Approximate values from a learned model (not first-principles results):

ML-r2SCAN+rVV10 with HSE06 band edges run on P6/mmm LaCu2(10-11) on P-3m1 Cs2PtC2(10-10) (remark: this method failed a lab check) finished: electron barrier = 0.43 eV
ML-r2SCAN+rVV10 with HSE06 band edges run on Fd-3m PrMg2 (110)/Fm-3m LiF (100) contact (remark: this method failed a lab check; 4f levels left out) finished: electron barrier = 4.32 eV
ML-r2SCAN+rVV10 with HSE06 band edges run on Fm-3m Ag(111) on F-43m ScPtSb(110) (remark: this method failed a lab check) finished: electron barrier = 0.86 eV
ML-r2SCAN+rVV10 with HSE06 band edges run on I4/m Zr5Te4(110) on Cmcm Sr2Ta2O7(010) (remark: this method failed a lab check) finished: electron barrier = 0.03 eV
ML-r2SCAN+rVV10 with HSE06 band edges run on P63/mmc Ti2AlN(0001) on Fm-3m CsF(110) (remark: this method failed a lab check) finished: electron barrier = 1.11 eV
ML-r2SCAN+rVV10 with HSE06 band edges run on Pnma Ni2Ge(101) on P-3m1 Ba5Nb4O15(0001) (remark: this method failed a lab check) finished: electron barrier = 0.51 eV
ML-r2SCAN+rVV10 with HSE06 band edges run on Cmcm TiSi2 (021)/P4/nmm SrTiN2 (001) contact (remark: this method failed a lab check) finished: electron barrier = 0.39 eV
ML-r2SCAN+rVV10 with HSE06 band edges run on Pnma CoB (110)/Fm-3m MgO (100) contact (remark: this method failed a lab check) finished: electron barrier = 3.46 eV
ML-r2SCAN+rVV10 with HSE06 band edges run on P6/mmm CoSn (10-10)/Pnma GdGaO3 (100) contact (remark: this method failed a lab check; 4f levels left out) finished: electron barrier = 2.06 eV
ML-r2SCAN+rVV10 with HSE06 band edges run on P-3m1 Ta2C (0001)/P-4m2 InGaP2 (112) [zincblende (110)] contact (remark: this method failed a lab check) finished: electron barrier = 0.63 eV
ML-r2SCAN+rVV10 with HSE06 band edges run on Pnma Cr3C2(100) on Fm-3m CaS(100) (remark: this method failed a lab check) finished: electron barrier = 0.58 eV
ML-r2SCAN+rVV10 with HSE06 band edges run on P-3m1 HfTe2 (0001)/P4/nmm LaCuOS (001) contact (remark: this method failed a lab check) finished: electron barrier = 2.44 eV